Estimated by a model fitted to DFT

compound  symmetry  case  theory  result
monoclinic gallium sesquioxide  -  calcium–vacancy defect pair (CaGa–VGa)  estimated HSE06  binding energy (positive if they attract) (Ca_Ga(0) + v_Ga(+1) → Ca_Ga–v_Ga(+1)) 1.48 eV
zinc blende gallium monoarsenide  -  zirconium–vacancy defect pair (ZrGa–VGa)  ML-predicted HSE06  binding energy (positive if they attract) (Zr_Ga(+1) + v_Ga(-2) → Zr_Ga–v_Ga(-1)) 0.8 eV
alpha-gallium mononitride  -  aluminum–chlorine defect pair (AlGa–ClN)  surrogate HSE06  binding energy (positive if they attract) (Al_Ga(0) + Cl_N(+2) → Al_Ga–Cl_N(+2)) 0 eV
monoclinic hafnium(IV) oxide  P2_1/c, no. 14  magnesium–cobalt defect pair (Mg(Hf)–Co(i))  surrogate HSE06  binding energy (positive if they attract) (Fermi level at the conduction band's bottom) 0.21 eV
monoclinic ordered Hf0.5Zr0.5O2  Pc, no. 7  sodium–vacancy defect pair (NaZr–VHf), chemically ordered alloy  ML-predicted HSE06  binding energy (positive if they attract) (Na_Zr(0) + v_Hf(0) → Na_Zr–v_Hf(0)) 1.48 eV
zircon-type hafnium(IV) silicate  -  fluorine–iron defect pair (F(O)–Fe(i))  estimated HSE06  binding energy (positive if they attract) (F_O(+1) + Fe_i(+2) → F_O–Fe_i(+3)) -0.76 eV
cubic calcium difluoride  Fm-3m, no. 225  zinc–hydrogen defect pair (Zn(Ca)–H(i))  ML-predicted HSE06  binding energy (positive if they attract) (Zn_Ca(0) + H_i(+1) → Zn_Ca–H_i(+1)) 0.65 eV
diamond (carbon)  -  boron–iron defect pair (B(C)–Fe(i))  ML-estimated HSE06  binding energy (positive if they attract) (B_C(-1) + Fe_i(+1) → B_C–Fe_i(0)) 1.45 eV